Estimated by a model fitted to DFT

## hexagonal NiAs(10-10)/rhombohedral KBiS2(10-14)
ML-estimated r2SCAN+rVV10 results
remark: this method failed a lab check: work of separation
ideal work of separation: 0.45 J/m2

## I41/amd Sn(101) on I4/mmm Ba4As2O(001)
ML-estimated r2SCAN+rVV10 results
remark: this method failed a lab check: work of separation
ideal work of separation: 1.05 J/m2

## Fd-3m LiZn(111) on Pm-3m ScAl3(111)
ML-estimated r2SCAN+rVV10 results
ideal work of separation: 1.51 J/m2

## trigonal Ta2C(01-11)/orthorhombic YScO3(100)
ML-estimated r2SCAN+rVV10 results
remark: this method failed a lab check: work of separation
ideal work of separation: 1.96 J/m2

## hexagonal RhTe(10-10)/cubic K2SiF6(110)
ML-estimated r2SCAN+rVV10 results
remark: this method failed a lab check: work of separation
ideal work of separation: 0.21 J/m2

## Fm-3m Li2Se(111) on Fm-3m GeTe(111)
ML-estimated r2SCAN+rVV10 results
ideal work of separation: 0.46 J/m2

## tetragonal TiH2(101)/cubic YRh2(111)
ML-estimated r2SCAN+rVV10 results
ideal work of separation: 2.41 J/m2

## cubic LaPd3(100)/rhombohedral RbTmS2(0001)
ML-estimated r2SCAN+rVV10 results
remark: this method failed a lab check: work of separation
ideal work of separation: 0.47 J/m2